Estimates for ideal, clean interfaces

- hexagonal WN (10-10)/cubic LaNi2 (100): surrogate r2SCAN+rVV10 work of separation 2.59 J/m²
- perovskite Ti3AlC (110)/cubic Fe (100): surrogate r2SCAN+rVV10 work of separation 5.08 J/m²
- C15 YPt2 (100)/hexagonal MoS2 (0001): surrogate r2SCAN+rVV10 (remark: this method failed a lab check: work of separation) work of separation 1.27 J/m²
- tetragonal WSi2 (110)/tetragonal Ni2B (101): surrogate r2SCAN+rVV10 work of separation 4.25 J/m²
- L12 VRh3 (100)/cubic AgCl (110): surrogate r2SCAN+rVV10 (remark: this method failed a lab check: work of separation) work of separation 2.01 J/m²
- cubic LaRh2 (100)/orthorhombic ZrGe2 (010): surrogate r2SCAN+rVV10 work of separation 3.63 J/m²
- I4/mmm Y2BiO2(101) on P63/mmc Tm(0001): surrogate r2SCAN+rVV10 work of separation 2.28 J/m²
- trigonal CaZn2As2 (0001)/orthorhombic CsO (010): surrogate r2SCAN+rVV10 work of separation 0.78 J/m²
- hexagonal CrSb (10-10)/cubic ZrN (100): surrogate r2SCAN+rVV10 work of separation 1.48 J/m²
- cubic LaPt2 (110)/antifluorite Rh2P (110): surrogate r2SCAN+rVV10 work of separation 2.96 J/m²
- fcc Al (100)/orthorhombic RuB2 (100): surrogate r2SCAN+rVV10 work of separation 2.87 J/m²
- P63/mmc Zr2InN(0001) on I4/mcm Mo5Ge3(101): surrogate r2SCAN+rVV10 work of separation 4.11 J/m²